Learned estimates of DFT results

Calculations on the (001) face of Ba2SiTe2S2 (P21/m) (from the bulk band edges) with ML-HSE06 yield an ionization potential of 3.95 eV. With ML-r²SCAN, we obtain for the (001) face of rubidium tetrafluoroberyllate (Pnma) (from the bulk band edges) an ionization potential of 7.17 eV. Calculations on the (010) face of C11H15NO5 (P-1) (from the bulk band edges) with ML-HSE06 yield an ionization potential of 6.07 eV. With ML-HSE06, we obtain for the (150) surface of Sc2SnO5 (Cmcm) (from the bulk band edges) an ionization potential of 7.54 eV. Calculations on the (11-1) face of SnGeS2 (P21) (from the bulk band edges) with ML-r²SCAN yield an ionization potential of 5.19 eV. Calculations on the (110) surface of Mg2Mn2AsP3 (C2) (from the bulk band edges) with ML-HSE06 yield an ionization potential of 5.15 eV. With ML-HSE06, we obtain for the (10-10) face of Gd3MgAlS7 (P63) (from the bulk band edges) an ionization potential of 6.25 eV. Calculations on the (001) face of C18H15AgN4O4 (P-1) (from the bulk band edges) with ML-HSE06 yield an ionization potential of 5.96 eV.